Machine-learning estimates, not calculations

## SiC, interstitial N atom with charge -1, 3C
ML-estimated r2SCAN results
hopping barrier for long-range diffusion: 2.36 eV

## zinc-blende GaAs, one F atom in an interstitial position and a single Be atom replacing Ga on neighbouring sites
estimated HSE06 results
binding energy (positive if they attract) (Be_Ga(-1) + F_i(+1) → Be_Ga–F_i(0)): 0.7 eV